Formula	Symmetry	Case	Method	Remark	Result
Pt(111) on Mo2C(101) (ζ-Fe2N structure)	-	-	ML-r²SCAN+rVV10	this method failed a lab check	work of separation 4.23 J/m²
orthorhombic CoInSn	Fddd	-	ML-r2SCAN	-	phonon-limited resistivity at 300 K 45.0 μΩ cm
orthorhombic SrAg<sub>3</sub>	Pnma	(100) slab	ML-r2SCAN	-	work function 2.92 eV
Rh2Be3Zn	P63/mmc	(11-21) surface	ML-PBEsol	-	surface energy 2.17 J/m2
orthorhombic YNi<sub>5</sub>As<sub>3</sub>	Pnma	-	ML-r2SCAN	-	bulk modulus 156 GPa
BaTiO<sub>3</sub>/PbSn<sub>x</sub>Ti<sub>1−x</sub>O<sub>3</sub> (x = 0.5) heterojunction, (001) orientation, at the in-plane lattice constant of LSAT	-	-	an ML model of a dielectric-dependent hybrid + spin-orbit coupling	this method failed a lab check	hole barrier from the first layer into the second -0.66 eV
Hf<sub>0.74</sub>Lu<sub>0.17</sub>B<sub>0.09</sub> amorphous alloy	-	-	ML-r2SCAN	a learned potential made the glass	formation energy 0.05 eV/atom
hexagonal SrB<sub>2</sub>S<sub>4</sub>	P6<sub>3</sub>	-	ML-r²SCAN+rVV10	without LO-TO splitting	highest zone-center phonon frequency 832 cm-1